Estimated by a model fitted to DFT

| Formula | Theory | Remark | Ideal work of separation [J m-2] |
|---|---|---|---|
| I-42d CuGaTe2(110) on F-43m ScNiBi(110) | ML-r2SCAN+rVV10 | - | 1.72 |
| hexagonal Cd(0001)/cubic TlBr(100) | ML-r2SCAN+rVV10 | this method failed a lab check: work of separation | 0.31 |
| cubic Fe(111)/trigonal Ti6O(10-10) | ML-r2SCAN+rVV10 | - | 5.08 |
| tetragonal CdSnP2(100)/tetragonal Ba3In2O6(001) | ML-r2SCAN+rVV10 | - | 0.81 |